Estimated by a model fitted to DFT

Ni (Fm-3m), vacancy-mediated yttrium diffusion, fcc, on Ni's site, paired with a vacancy of Ni by ML-r2SCAN -> migration barrier 1.46 eV
SiC, C-site Cd with an adjacent C vacancy, q = 0, 4H by ML-predicted r2SCAN -> migration barrier 5.13 eV
GaAs (F-43m), Hf atom at an interstitial site carrying total charge +2, zinc-blende by surrogate HSE06 -> hopping barrier for long-range diffusion 1.77 eV
Y2O3 (Ia-3), S on interstitial sites in charge state 0, bixbyite by ML-estimated r2SCAN -> hopping barrier for long-range diffusion 1.32 eV
α-Al2O3, Cd_Al-V_Al pair in charge state -4 by ML-r2SCAN -> migration barrier 2.49 eV
C (Fd-3m), +2 state of Be interstitial, diamond-cubic by ML-estimated r2SCAN -> long-range migration barrier 1.3 eV
bulk 2H-WSe2, interstitial vanadium diffusion, net charge 0 by ML-r2SCAN meta-GGA -> migration barrier 1.37 eV
tetragonal ZrO2, Zr-site Sr with an adjacent Zr vacancy, q = -6 by estimated r2SCAN -> migration enthalpy 3.16 eV